Pm4C2O [R-3m], (0001) surface | ML-RPBE | ΔE_CO* (RPBE): -1.3 eV
(31-1) Ni6Si5 surface [C2/m] | ML-r²SCAN | hydrogen adsorption energy calculated with the r²SCAN functional: -0.6 eV
HfZr4N6 [Cmcm], (130) surface | ML-RPBE | DFT-RPBE adsorption energy E_ads of Cl: -2.2 eV
(10-10) Zn2CuFe surface [R-3m] | ML-RPBE | DFT-RPBE adsorption energy E_ads of S: -1.4 eV
(10-10) MoAcBa2N3 surface [P-62m] | ML-r²SCAN | ΔE_ads(NH3) at the r²SCAN level: -0.9 eV
(11-2) Ga2ScLa2 surface [C2/m] | ML-r²SCAN | ΔE_ads(CO) at the r²SCAN level: -2.4 eV
Sc4CuAg2 [I4/mmm], (310) surface | ML-RPBE | ΔE_CO* (RPBE): -2.9 eV
(100) WCa2TeO8 surface [Pnc2] | an ML model of the study of adsorption in HSE06 (starting from r²SCAN's structures) | adsorption energy E_ads of OH calculated with the HSE06 hybrid functional: 1.8 eV
(30-31) La3NTe surface [P6_3/mmc] | ML-RPBE | DFT-RPBE adsorption energy E_ads of N: -2.3 eV
(11-23) In4Y2O9 surface [P-3c1] | an ML model of the study of adsorption in HSE06+D4 (starting from r²SCAN's structures) | adsorption energy ΔE_H calculated with HSE06+D4: -0.5 eV
(10-14) In2TeSe2 surface [R3m] | an ML model of the study of adsorption in HSE06+D4 (starting from r²SCAN's structures) | adsorption energy ΔE_O calculated with HSE06+D4: 1.7 eV
(02-21) Mo6CaSe8 surface [R-3] | ML-RPBE | ΔE_CO* (RPBE): -1.1 eV